Formula, Space group, System, Theory, Remark, ε(+1/0) − Ev [eV]
HfSi23O48, C2/m, Si on Hf's site, ML-HSE06, further charges may be stable, 0.93
Cu2BeSnSe4, No. 82, vanadium dopant on a Be site, ML-r2SCAN with HSE06 band edges, further charges may be stable, 0.92
Ag2CdGeTe3Se, No. 8, In dopant on a Cd site (In(Cd)), ML-DD-RSH-CAM, further charges may be stable, 0.76
YCl3, P63/m, Cl vacancy, ML-r2SCAN with HSE06 band edges, further charges may be stable, 4.56
K2UO4, No. 139, Ta dopant on a U site (Ta(U)), ML-DD-RSH-CAM, further charges may be stable, 2.72
Mg3V2O8, R-3m, Sb on O's site, ML-r2SCAN with HSE06 band edges, further charges may be stable, 3.23
WO(P2O7), No. 12, Cl dopant on an O site (Cl(O)), ML-r2SCAN+rVV10 with HSE06 band edges, further charges may be stable, 2.54
Au2MgO4, No. 88, At dopant on an O site (At(O)), ML-r2SCAN with HSE06 band edges, further charges may be stable, 2.35
ordered InAs0.875P0.125, No. 216, Se dopant on an As site (Se(As)), ML-HSE06, further charges may be stable, 0.54
BaAl2O(BO3)2, No. 155, La dopant on a Ba site (La(Ba)), ML-HSE06, further charges may be stable, 5.71
CPN3, No. 107, interstitial P (P(i)), ML-HSE06, further charges may be stable, 2.26
ordered Cd0.5Zn0.5O, No. 156, Tm dopant on a Zn site (Tm(Zn)), ML-HSE06, further charges may be stable; 4f levels left out, 1.46
ordered SnSe0.25S0.75, No. 2, interstitial S (S(i)), ML-r2SCAN+rVV10 with HSE06 band edges, further charges may be stable, 0.17
CdInPS, No. 160, interstitial H atom (H(i)), ML-HSE06, further charges may be stable, 1.57
NdOCl, No. 129, Zr dopant on a Nd site (Zr(Nd)), ML-r2SCAN with HSE06 band edges, further charges may be stable; 4f levels left out, 4.56
AlSiP3, No. 62, O dopant on a P site (O(P)), ML-r2SCAN with HSE06 band edges, further charges may be stable, 0.77